Crystal & Functional & Remark & Electron injection barrier [eV] \\
\hline
Be$_{5}$Au/ZnSe(001) metal-semiconductor junction & ML-r2SCAN with HSE06 band edges & this method failed a lab check & 0.84 \\
GdSi/AlGaN$_{2}$(0001) metal-semiconductor junction & ML-r2SCAN with HSE06 band edges & this method failed a lab check; 4f levels left out & 0.75 \\